According to ML-r²SCAN shifted to the HSE06 gap, CsLi₂Eu₃Br₉ (Cmm2) has a predicted E_onset − E_g of 0.152 eV.
At the ML-r²SCAN+U level, Ba₂V₃O₈(OCl) (P2₁/m) shows a ∂E_g/∂p of -5 meV/GPa.
At the ML-r²SCAN+rVV10 level, Rb₂Ca₂Te₃ (Pnma) shows a net magnetic moment μ of 0.000 μB/atom.
At the ML-DFT-r2SCAN level, Mg₄In₅Bi₂ (P1̄) shows a visible light transmission (VLT) through a 10 nm film of 15.3 %.
According to ML-r²SCAN+rVV10, InAuF₆ (C2/m) has a hole density-of-states effective mass of 8.5 m_0.
According to ML-DFT-r2SCAN, La₈Zn₉Pt₈Au₃ (P4) has an ε″ (interband, 5 eV) of 7.30.
At the ML-r²SCAN+rVV10 shifted to the HSE06 gap level, MnAl₂Se₂S₂ (R3̄m) shows an optical anisotropy Δn (589 nm) of 0.061.
At the ML-r²SCAN+rVV10 level, Ta₂₀.₂Al₉.₈Zr₁.₆O₆₈.₄ glass (remark: a learned potential made the glass) shows a mean coordination of the cations of 5.30.
According to ML-DFT-r2SCAN, Hf₂ZrScB (P4/mmm) has a ρ_0λ product of 15.5 ×10⁻¹⁶ Ω m².
At the ML-DFT-r2SCAN level, Sc8Ta3VSn (Cmmm) shows a reflectance at 450 nm of 48.2 %.
According to ML-DFT-r2SCAN, Lu₂Ca₂Sn₂S (I4/mmm) has an elastic anisotropy index Aᵁ of 0.73.
According to ML-r²SCAN+U shifted to the HSE06 gap, Nd₃Ti₄O₁₂ (Pnma) has an α_direct at λ = 589 nm of 7.5 per μm.
At the ML-r²SCAN+rVV10 level, cubic La₂Zr₂O₇(110) with an InSe(0001) (P6₃/mmc) overlayer shows an interfacial dipole of 0.02 eV.
At the ML-r²SCAN+rVV10 level, C₂₂H₃₀CdCl₂Ga₁₀O₆S₂ (P1̄) shows a hole density-of-states effective mass of 7.7 m_0.
At the ML-DFT-r2SCAN level, Er₄Os₇Ge₆ (Im3̄m) shows a reflectance at 633 nm of 46.4 %.
According to ML-DFT-r2SCAN, MnPdSi (Pnma) has a current spin polarization of 47 %.
According to ML-DFT-r2SCAN, Cu₄Mo₄Os₉ (Pm3̄m) has a mean-field estimate of the ordering temperature of 72 K.
At the ML-DFT-r2SCAN level, SrMgInZn₂ (Imm2) shows a width of the hyperbolic region of 0.000 eV.
At the ML-r²SCAN+rVV10 level, Al₂SiO₅(101) covered by TiAl(101) (remark: this method failed a lab check) shows an adhesion energy W_ad (capped at twice the metal's surface energy) of 1.26 J/m².
According to ML-DFT-r2SCAN, Mg₃Ir₂Pt (C2/m) (remark: probably metallic, and in good metals electrons carry most of the heat) has a minimal lattice thermal conductivity (k_min) of 0.84 W/(m K).
At the ML-r²SCAN+rVV10 level, Y8Bi8Pd7Rh (P31m) shows an ε″ (interband, 3 eV) of 14.0.
At the ML-r²SCAN+rVV10 level, rhombohedral RbHoSe₂(101̄4) with a cubic TiN(100) overlayer, fit 2 shows a d_min (film–substrate) of 2.54 Å.
At the ML-DFT-r2SCAN level, YFe₂SN (Cmcm) shows a C11 of 206 GPa.
At the ML-r²SCAN+rVV10 level, GdUH₂I₄ (P6̄m2) shows an electron effective mass along c of 8.8 m_0.